Properties predicted by machine learning:

tetragonal BaPd2S3 (P41212) by ML-r2SCAN meta-GGA -> m_e* in the ab plane 1.5 m₀
tetragonal As2CaGe (I-42d) by ML-r2SCAN meta-GGA -> m_e* in the ab plane 0.6 m₀
tetragonal Ba6Bi2O3Sr9Te9 (P-421m) by ML-r2SCAN+rVV10 -> m_e* in the ab plane 0.3 m₀
zircon-type AsGdO4 by ML-r2SCAN meta-GGA -> m_e* in the ab plane 0.5 m₀
trigonal ClGaNiO6 (P-31c) by ML-r2SCAN meta-GGA -> m_e* in the ab plane 2.8 m₀
rhombohedral As3CaO12TaTi (R3c) by ML-r2SCAN+U -> m_e* in the ab plane 9 m₀
hexagonal Br3CoRb (P63cm) by ML-r2SCAN+U+rVV10 -> m_e* in the ab plane 31 m₀
rhombohedral CaLiO4P (R-3) by ML-r2SCAN meta-GGA -> m_e* in the ab plane 0.6 m₀
Sr7CaMnSi7O24 (R3m) by ML-r2SCAN+U -> m_e* in the ab plane 23 m₀
chalcopyrite MgSb2Sn by ML-r2SCAN+rVV10 -> m_e* in the ab plane 0.08 m₀
trigonal ordered Rb0.5Na0.5B4O6F (P31c) by ML-r2SCAN meta-GGA -> m_e* in the ab plane 0.6 m₀
hexagonal Au6K4O5 (P-62c) by ML-r2SCAN+rVV10 -> m_e* in the ab plane 0.9 m₀
rhombohedral GdRbSTe (R3m) by ML-r2SCAN+rVV10 -> m_e* in the ab plane 0.6 m₀
tetragonal As2CuF16RaSr (I41/a) by ML-r2SCAN meta-GGA -> m_e* in the ab plane 36 m₀
CuGa2O4 (I41/amd) by ML-r2SCAN+U -> m_e* in the ab plane 3 m₀